{"formula": "magnesium zirconium tungsten carbide MgZr2WC", "sg": "P4/mmm, #123", "xc": "ML-DFT (r2SCAN)", "estimated energy band gap [eV]": 0.00}
{"formula": "C2O6PbSr", "sg": "Cmmm, #65", "xc": "ML-DFT (r2SCAN)", "estimated energy band gap [eV]": 3.92}
{"formula": "monolayer HfSe2/Re(0001) interface", "xc": "ML-r2SCAN+rVV10", "Wad (unrelaxed) [J m⁻²]": 1.24}
{"formula": "indium iron nitride In2FeN", "sg": "P6_3/mmc, #194", "xc": "ML-DFT (PBEsol)", "G [GPa]": 40.2}
{"formula": "amorphous Sc0.7Zn0.3O1.35 on 4H-SiC", "xc": "ML-r2SCAN with hybrid band edges", "remark": "a learned potential made the glass; this method failed a lab check", "electron injection barrier [eV]": 0.08}
{"formula": "monolayer SnS2/ZrSiSe interface", "xc": "ML-r2SCAN+rVV10 with HSE06 band edges", "remark": "this method failed a lab check", "n-type Schottky barrier [eV]": 0.28}
{"formula": "As2CPTi4", "sg": "I4mm, #107", "xc": "ML-PBEsol with spin–orbit coupling", "electrical resistivity at 300 K [μΩ·cm]": 33.3}
{"formula": "CuGa2MgPd2Y3", "sg": "Amm2, #38", "xc": "ML-DFT (r2SCAN)", "estimated energy band gap [eV]": 0.00}
{"formula": "Mg2SSe2Sr", "sg": "Cmc2_1, #36", "case": "antisite S on the Se sublattice", "xc": "ML-r2SCAN with HSE06 band edges", "remark": "further charges may be stable", "(+/0) defect level above the top of the valence band [eV]": 0.25}
{"formula": "PdSb2(100)/CaCd2Sb2(0001) junction", "xc": "ML-r2SCAN+rVV10", "remark": "this method failed a lab check", "work of separation [J m⁻²]": 0.74}
{"formula": "intermetallic ScIr4Al3", "sg": "P4/mmm, #123", "xc": "ML-DFT (r2SCAN)", "estimated energy band gap [eV]": 0.00}
{"formula": "GaO4P", "sg": "P3_121, #152", "case": "neutral P vacancy, at the P-rich extreme", "xc": "ML-DFT (r2SCAN)", "ΔEf [eV]": 13.20}